# Neural-network predictions for possibly hypothetical materials (not calculations)

We ran an ML model of the study of a defect (r2SCAN+rVV10, against HSE06's band edges) on Pd replacing Ga in Zn₂GaPTe₂ (Cc) (remark: further charges may be stable) and found that its defect formation energy at mid-gap under the most favorable growth conditions is 1.82 eV. When a vacancy on the Bi sublattice in Bi₆WO₁₂ (R-3) (Δμ at the growth limit of lowest defect ΔHf) is calculated with ML-r2SCAN+rVV10 with HSE06 band edges (remark: further charges may be stable), the midgap formation energy is 1.48 eV. We ran ML-r2SCAN with HSE06 band edges on a vacancy on the O sublattice in BaSn(SO₄)₂ (P-3) (Δμ at the growth limit of lowest defect ΔHf) (remark: further charges may be stable) and found that its midgap formation energy is 0.97 eV. When La vacancy in CaLaMgTaO6 (P-1) (in the growth that favours it most) is calculated with ML-r2SCAN with HSE06 band edges (remark: further charges may be stable), the midgap formation energy is 0.47 eV. We ran an ML model of the study of a defect (r2SCAN, against HSE06's band edges) on Sb replacing Si in Ag₂CdSiTeS₃ (Cm) (remark: further charges may be stable) and found that its defect formation energy at mid-gap under the most favorable growth conditions is 1.01 eV. We ran ML-r2SCAN+rVV10 with HSE06 band edges on Si replacing Al in K₃Al₂As₃ (P2₁/m) (Δμ at the growth limit of lowest defect ΔHf) (remark: further charges may be stable) and found that its midgap formation energy is 0.79 eV. When Ca vacancy in CaAl2O4 (P21/c) (in the growth that favours it most) is calculated with ML-r2SCAN with HSE06 band edges (remark: further charges may be stable), the midgap formation energy is 1.75 eV. When C on As's site in MgAs4 (P41212) (in the growth that favours it most) is calculated with ML-r2SCAN with HSE06 band edges (remark: further charges may be stable), the midgap formation energy is 2.66 eV.